Rough figures, taken from calculations and perturbed at random

Within approximate HSE06, Cl on O's site next to a vacancy of Zr in m-ZrO2 (remark: Cl_O–v_Zr(+1) can rearrange into a lower defect; the host may rearrange around Cl_O–v_Zr(+1); Cl_O–v_Zr can rearrange into a lower defect) is found to have a CBM-referenced depth of ε(+1/-1) of 3.89 eV. The Zn vacancy beside S in place of one O atom in wurtzite ZnO (P63mc) was studied in approximate HSE06 (remark: S_O–v_Zn can rearrange into a lower defect), where its distance of the +1/0 level below the conduction band equals 1.57 eV.